{"formula": "orthorhombic Sr₂Sc₂O₅", "sg": "Cmcm", "xc": "ML-DFT (r2SCAN)", "estimated band gap [eV]": 3.57}
{"formula": "LaMg₂(111) on a GaAs(110) substrate", "xc": "ML-r²SCAN+rVV10 with HSE06 band edges", "remark": "this method failed a lab check", "electron barrier [eV]": 0.63}
{"formula": "orthorhombic DyPdFe₂ (112) surface", "sg": "Cmcm", "xc": "ML-DFT (r2SCAN)", "work function [eV]": 3.69}
{"formula": "monoclinic CaSnTe₂ (012) surface", "sg": "Pm", "case": "from the bulk band edges", "xc": "ML-r²SCAN+rVV10", "ionization potential [eV]": 4.25}